Approximate values from a learned model for materials that may not exist (not calculations)

NaAgS2O3·H2O (space group Pc), at 300 K
functional: ML-r2SCAN
monoisotopic lattice thermal conductivity: 0.79 W/(m·K)

MgSe (space group Fm-3m, #225), temperature: 300
functional: ML-r²SCAN+rVV10
isotope-pure κph at room temperature, averaged over directions (BTE, r2SCAN): 11.4 W/(m·K)

ScZrYTe4Se2 (space group Pnma, #62), at T = 300 K
functional: ML-r²SCAN+rVV10
monoisotopic lattice thermal conductivity: 1.25 W/(m·K)

Cd6ZnBeSe8 (space group C2/c, #15), temperature: 300
functional: ML-r²SCAN+rVV10
isotope-pure κph at room temperature, averaged over directions (BTE, r2SCAN): 2.75 W/(m·K)

Ag2ZnGeSeS3 (space group Cm)
functional: ML-r2SCAN
isotope-pure κph at room temperature, averaged over directions (BTE, r2SCAN): 0.89 W/(m·K)

Ba12SiSb2P6S8 (space group P2/c, #13)
functional: ML-r2SCAN
isotope-pure κph at room temperature, averaged over directions (BTE, r2SCAN): 1.30 W/(m·K)

AlBeBSe4 (space group I-4, #82), temperature: 300
functional: ML-r²SCAN+rVV10
isotope-pure κph at room temperature, averaged over directions (BTE, r2SCAN): 21.8 W/(m·K)

Ga2Ge2O7 (space group P21/c), at 300 K
functional: ML-r2SCAN
monoisotopic lattice thermal conductivity: 6.0 W/(m·K)